A fitted model's guesses for known or invented materials (not simulated directly):

Crystal  Space group  System  Method  Result
LiScSe2  R3m  (01-18) surface  ML-r2SCAN  surface energy 0.48 J/m2
K3HgF7  Cm  -  ML-r2SCAN  effective mass of electrons 15.2 m0
single-layer Sb2Te3 supported on W(100)  -  -  ML-r²SCAN+rVV10  unrelaxed interfacial cleavage energy 4.44 J/m2
TlB(CO3)2  C2/c  -  ML-r2SCAN  effective hole mass 5.0 m0